ML estimates for materials that may not exist:

a-As<sub>13</sub>Ga<sub>40</sub>Ge<sub>10</sub>S<sub>37</sub> by an ML model of a learned potential => mass density 3.96 g/cc
a-Ga<sub>9</sub>Ge<sub>20</sub>S<sub>27</sub>Se<sub>11</sub>Te<sub>33</sub> by an ML model of a learned potential => mass density 4.37 g/cc
a-Sr<sub>0.59</sub>Al<sub>0.33</sub>Ta<sub>0.08</sub>O<sub>x</sub>N<sub>y</sub> (N/(N+O) = 0.14) by an ML model of a learned potential => mass density 4.31 g/cc
amorphous As23S33Se44 by an ML model of a learned potential => mass density 3.51 g/cc
a-Si<sub>0.4</sub>Y<sub>0.3</sub>Mg<sub>0.19</sub>Ti<sub>0.11</sub>O<sub>1.66</sub> by an ML model of a learned potential => mass density 3.57 g/cc
a-Sc<sub>0.58</sub>Si<sub>0.24</sub>Y<sub>0.18</sub>O<sub>1.62</sub> by an ML model of a learned potential => mass density 3.80 g/cc
amorphous Al53Se35Ti7Mg5 oxide by an ML model of a learned potential => mass density 3.33 g/cc
a-La<sub>0.52</sub>Si<sub>0.27</sub>Al<sub>0.21</sub>O<sub>1.635</sub> by an ML model of a learned potential => mass density 4.77 g/cc
amorphous Si78Sc16Ta6 oxide by an ML model of a learned potential => mass density 2.66 g/cc
a-Al<sub>0.53</sub>Mg<sub>0.26</sub>Si<sub>0.21</sub>O<sub>1.475</sub> by an ML model of a learned potential => mass density 2.74 g/cc
a-Ge<sub>0.9</sub>Sr<sub>0.1</sub>O<sub>x</sub>N<sub>y</sub> (N/(N+O) = 0.16) by an ML model of a learned potential => mass density 3.75 g/cc
a-Ga<sub>12</sub>Ge<sub>38</sub>Se<sub>50</sub> by an ML model of a learned potential => mass density 4.71 g/cc
amorphous Se86Ta14 oxide by an ML model of a learned potential => mass density 4.19 g/cc
amorphous Sb17Ge7Se76 by an ML model of a learned potential => mass density 4.63 g/cc
a-Ti<sub>0.81</sub>Si<sub>0.19</sub>O<sub>2</sub> by an ML model of a learned potential => mass density 3.83 g/cc
a-La<sub>0.6</sub>Si<sub>0.21</sub>Sr<sub>0.19</sub>O<sub>1.51</sub> by an ML model of a learned potential => mass density 5.23 g/cc
amorphous 86GeO2·14MgO by an ML model of a learned potential => mass density 3.28 g/cc
a-Si<sub>0.51</sub>Al<sub>0.41</sub>Y<sub>0.08</sub>O<sub>1.755</sub> by an ML model of a learned potential => mass density 2.66 g/cc
amorphous Sb62Y38 oxide by an ML model of a learned potential => mass density 4.76 g/cc
a-Si<sub>0.56</sub>Al<sub>0.27</sub>Sr<sub>0.17</sub>O<sub>x</sub>N<sub>y</sub> (N/(N+O) = 0.24) by an ML model of a learned potential => mass density 3.02 g/cc
amorphous Si32Sb25Se25Ga18 by an ML model of a learned potential => mass density 4.60 g/cc
amorphous Si26Ga12Te40Se22 by an ML model of a learned potential => mass density 4.12 g/cc
amorphous Si67Ta30Y3 oxide by an ML model of a learned potential => mass density 3.73 g/cc
a-Si<sub>0.51</sub>Mg<sub>0.36</sub>Sr<sub>0.13</sub>O<sub>x</sub>N<sub>y</sub> (N/(N+O) = 0.3) by an ML model of a learned potential => mass density 3.07 g/cc